Estimated by a model fitted to DFT

[estimated HSE06] 4H-SiC (P63mc), F on the Si sublattice as a nearest neighbour of Ga at a site normally held by Si: binding energy (positive if they attract) (between neutral defects) = 2.55 eV
[ML-estimated HSE06] wurtzite AlN, extra N atom between lattice sites adjacent to substitutional Lu on the Al site: binding energy at E_F = mid-gap = 0.63 eV
[ML-HSE06] bixbyite In2O3, Ti_In-W_In complex: binding energy evaluated at the host's own trapped hole's level = -0.75 eV
[estimated HSE06] β-Si3N4, Re atom occupying a Si site beside a K atom occupying a Si site: complex binding energy for total charge 0 = 1.73 eV
[ML-estimated HSE06] CuAu-I ordered InGaAs2 (P-4m2), Mo on In's site next to interstitial Na, an ordered alloy: charge-conserving binding energy for Mo_In(+1) + Na_i(+1) → Mo_In–Na_i(+2) = -0.23 eV
[surrogate HSE06] monoclinic HfO2, F on O's site next to interstitial Co: association energy for F_O(+1) + Co_i(-1) → F_O–Co_i(0) = 0.57 eV
[ML-predicted HSE06] alpha-Al2O3 (R-3c), Fe replacing an Al atom paired with Sr at an Al site: binding energy of the pair in charge state 0 = 0.94 eV
[surrogate HSE06] zincite (ZnO), Lu in place of one Zn atom paired with a Cr atom at an interstitial site: binding energy (positive if they attract) (Fermi level at mid-gap) = -0.63 eV
[surrogate HSE06] diamond cubic Si (Fd-3m), extra, interstitial Be atom beside a Sn_Si substitution: neutral-state association energy = 0.24 eV
[estimated HSE06] hexagonal GaN, vacancy of N next to a vacancy of N: binding energy of the pair in charge state +1 = 0.46 eV
[surrogate HSE06] HfZrO4 (Pc), nearest-neighbour pair of the Ti_Hf substitutional defect and Lu at a site normally held by Hf, an ordered alloy: energy gain upon Lu_Hf(-1) + Ti_Hf(-2) → Lu_Hf–Ti_Hf(-3) = -0.28 eV
[surrogate HSE06] β-Ga2O3, Li_Ga-Y_Ga pair: binding energy with the Fermi level at the conduction band's bottom = 0.2 eV
[ML-estimated HSE06] α-quartz SiO2, Ge_Si-P_Si pair: fixed-charge binding energy for Ge_Si(0) + P_Si(+1) → Ge_Si–P_Si(+1) = 0.09 eV
[ML-HSE06] h-BN (P63/mmc), F on N's site next to a vacancy of B: binding energy for E_F pinned at mid-gap = 5.3 eV
[surrogate HSE06] zinc-blende InP, Sc_In-Si_P pair: energy gain upon Sc_In(0) + Si_P(-1) → Sc_In–Si_P(-1) = -0.05 eV
[ML-predicted HSE06] cubic diamond (C), substitutional As on the C sublattice next to W on the C site: charge-neutral pair binding energy = 2.42 eV
[ML-predicted HSE06] hexagonal La2O3 (P-3m1), interstitial Cr as a nearest neighbour of a single Sr atom replacing La: pair binding energy (Sr_La(-1) + Cr_i(+1) → Sr_La–Cr_i(0)) = 0.38 eV
[ML-estimated HSE06] α-quartz GeO2 (P3121), Ca_Ge-Fe_Ge pair: binding energy of the complex formed via Ca_Ge(0) + Fe_Ge(+1) → Ca_Ge–Fe_Ge(+1) = 1.4 eV
[ML-estimated HSE06] cubic BAs (F-43m), Sn_B substitutional defect as a nearest neighbour of substitutional Sr on the B site: fixed-charge binding energy for Sn_B(+1) + Sr_B(0) → Sn_B–Sr_B(+1) = 0.14 eV
[estimated HSE06] zinc-blende AlAs, Ba_Al-Si_Al complex: binding energy for E_F pinned at the conduction band's bottom = 0.58 eV
[ML-HSE06] monoclinic ZrO2, Ge_Zr-Mo_Zr pair: binding energy for E_F pinned at the host's own trapped hole's level = 0.01 eV
[ML-predicted HSE06] anatase TiO2, Zr_Ti substitutional defect adjacent to the Mn_Ti substitutional defect: defect-pair binding energy for Mn_Ti(-1) + Zr_Ti(0) → Mn_Ti–Zr_Ti(-1) = 0.01 eV
[ML-estimated HSE06] orthorhombic Si2N2O, B_Si substitution next to a selenium atom occupying a nitrogen site: charge-conserving binding energy for B_Si(0) + Se_N(+1) → B_Si–Se_N(+1) = 1.05 eV
[estimated HSE06] zinc-blende ZnTe, complex of K at a Zn site and a H interstitial: pair binding energy (K_Zn(-1) + H_i(+1) → K_Zn–H_i(0)) = 0.78 eV